MnZr2S6 (P-3m1) by ML-r2SCAN+rVV10 → electron mass parallel to the c-axis 4.1 m0
tetragonal Ba$_4$Sb$_2$Te (P4$_2$/mmc) by ML-r2SCAN+rVV10 → electron mass parallel to the c-axis 0.49 m0
monoclinic As$_2$H$_4$NO$_7$V (P2$_1$/c) by ML-r2SCAN+U → electron mass parallel to the c-axis 8.6 m0
CsLiSe (Cmcm) by ML-r2SCAN+rVV10 → electron mass parallel to the c-axis 0.31 m0
tetragonal CrLi$_2$Na$_2$O$_4$ (P$\bar{4}$n2) by ML-r2SCAN+U → electron mass parallel to the c-axis 7.2 m0
Sb2SF4 (P42/mnm) by ML-r2SCAN meta-GGA → electron mass parallel to the c-axis 0.69 m0
rhombohedral Nb$_2$O$_{11}$P$_2$Sr (R$\bar{3}$m) by ML-r2SCAN meta-GGA → electron mass parallel to the c-axis 5.3 m0
CaIn2O4 (P6322) by ML-r2SCAN+U → electron mass parallel to the c-axis 0.31 m0
Sr2Ca3Ag10S10 (P21/c) by ML-r2SCAN meta-GGA → electron mass parallel to the c-axis 0.257 m0
orthorhombic CuH$_4$Rb$_3$ (Pmmn) by ML-r2SCAN meta-GGA → electron mass parallel to the c-axis 0.70 m0
monoclinic Bi$_5$O$_{12}$Os$_2$ (C2/m) by ML-r2SCAN meta-GGA → electron mass parallel to the c-axis 3.7 m0
triclinic Ag$_5$As$_5$S$_4$Se$_6$ (P1) by ML-r2SCAN+rVV10 → electron mass parallel to the c-axis 0.75 m0